Estimated by a model fitted to DFT

Formula & Symmetry & Case & Functional & Migration barrier [eV] \\
\hline
SiC & F-43m & Si-site H with an adjacent Si vacancy in charge state +1, 3C & estimated r2SCAN & 4.23 \\